Approximate values from a learned model for materials that may not exist:

ML-r²SCAN run on Y3TaO7 [C2221] finished: static permittivity = 23.1
ML-HSE run on Pb2ThTeO6 [R3m] finished: static permittivity = 37.8
ML-HSE run on La4Al2O9 [P21/c] finished: static permittivity = 16.9
ML-r2SCANh run on trigonal Al4Si3O12 [P31c, no. 159] finished: static permittivity = 6.02
ML-r2SCAN and r2SCAN+rVV10 run on monoclinic Rb3ScBr6 [P21/c, no. 14] finished: static permittivity = 6.9
ML-r²SCAN run on triclinic CrTe8Se7O32 [P1, no. 1] finished: static permittivity = 15.5
ML-r2SCAN+U and HSE06 run on trigonal CaCrTeO6 [P-31c, no. 163] finished: static permittivity = 11.6
ML-r²SCAN run on monoclinic Ba6Sc2Al4S15 [P2/c, no. 13] finished: static permittivity = 14.1
ML-r2SCAN and r2SCAN+rVV10 run on orthorhombic BaCaMgAsP [Cmc21, no. 36] finished: static permittivity = 15.5
ML-r²SCAN run on TbGaO3 [Pnma] finished: static permittivity = 18.5
ML-r2SCAN and r2SCAN+rVV10 run on trigonal Sr2MgS3 [P-3m1, no. 164] finished: static permittivity = 13.2
ML-r2SCAN+U and HSE06 run on Y4CuMo3O12 [Cmcm] finished: static permittivity = 18.0